However they are worded, all statements below give machine-learned estimates of the named method's results, not calculations or measurements. Some random noise has been added.

Within the estimated HSE06 approximation, the total vacancy-dopant binding energy for the vacancy-dopant cluster TeS2V in silicon (remark: all defects neutral) takes the value 8.34 eV.
The estimated r2SCAN result for the interfacial segregation energy of Bi occupying one Ge site at the interface that Ge(110) forms with TaSi2 (CrSi2 type) (remark: an idealized interface) is -0.77 eV.
When the Re(0001)/molybdenum disilicide-type MoSi2(001) interface after the addition of Mg at a dose of 9.1e14 cm^-2 (remark: not checked against measurements) is treated with estimated r2SCAN, the relaxed film-substrate work of separation is 2.25 J/m².
For the binding energy (cost of moving the two defects far apart, all species neutral) of In substituting for Mo in the first coordination shell of the Se monovacancy in monolayer MoSe2, estimated HSE06 yields 2.3 eV.
In the estimated HSE06 description of the nearest-neighbour configuration of one Li atom in an interstitial position and the Se_O substitutional defect in InGaZnO4, the pair binding strength (energy by which the neutral pair lies below its separate neutral constituents) is about -0.22 eV.
Turning to an extra Ti atom between lattice sites with a single Ta atom replacing Y as its nearest neighbour in bixbyite Y2O3, the estimated HSE06 neutral binding energy (referenced to the two isolated neutral defects, positive if pairing is favoured) amounts to 0.56 eV.
The predicted relaxed work of separation (impurity left on the energetically preferred surface) for the Cu(111)/β-gallia-type Ga2O3(100) junction incorporating 9.5 atoms of B per square nanometre (remark: this method failed a lab check: a work of adhesion's change between two substrates), using estimated r2SCAN+rVV10, is 1.0 J/m2.
The estimated HSE06 functional places the stepwise interstitial binding energy for a single BV defect in germanium after capturing interstitial Cl (remark: all defects neutral) at 3.0 eV.
Entry for a complex of an extra Co atom between lattice sites and the Si-on-W substitution at nearest-neighbour separation in bulk 2H-WSe2: estimated HSE06 pair binding energy (energy of the isolated neutral defects minus that of the neutral pair) = 2.9 eV.
The short answer is that the estimated HSE06 defect-pair binding energy (all species neutral, positive for attraction) for SiGe, ordered as zinc blende (the real alloy is random) with the Zr_Si substitutional defect sitting right next to Al occupying one Ge site is 0.38 eV.
What does estimated HSE06 give for the pairing energy (isolated neutral defects minus neutral pair, positive if bound) of the nearest-neighbour configuration of the Cr interstitial and a single S atom replacing Ge in germanium? 1.9 eV.
Note that the estimated HSE06 defect-defect binding energy for germanium with a single N interstitial sitting right next to an extra C atom between lattice sites (remark: all defects neutral) is 2.54 eV.
The work of separation (relaxed, with the impurity staying on whichever surface gives the lower energy) that estimated r2SCAN+rVV10 assigns to the Sn(100)/LiTaO3(11-20) (lithium niobate structure) stack with 0.42 ML of C between the layers (remark: this method failed a lab check: a work of adhesion's change between two substrates) is 0.7 J/m².
